## hexagonal WNbCAs (P-6m2)
ML-r2SCAN meta-GGA results
rms Fermi velocity: 5.40 ×10⁵ m/s

## V3Ga6PdRh2 (P4/mmm)
ML-r2SCAN meta-GGA results
rms Fermi velocity: 3.18 ×10⁵ m/s

## trigonal Mg6Ru2Pt (P-3m1)
ML-r2SCAN meta-GGA results
rms Fermi velocity: 4.55 ×10⁵ m/s

## TiW4Ta3 (Immm)
ML-r2SCAN meta-GGA results
rms Fermi velocity: 5.12 ×10⁵ m/s

## monoclinic Sr2Ag (P2/m)
ML-r2SCAN meta-GGA results
rms Fermi velocity: 4.20 ×10⁵ m/s

## orthorhombic Ti6RhHf5 (Immm)
ML-r2SCAN meta-GGA results
rms Fermi velocity: 2.01 ×10⁵ m/s

## orthorhombic InNi2Zn10 (Fmmm)
ML-r2SCAN meta-GGA results
rms Fermi velocity: 7.45 ×10⁵ m/s

## monoclinic Sr6PdP (C2/m)
ML-r2SCAN+rVV10 results
rms Fermi velocity: 3.25 ×10⁵ m/s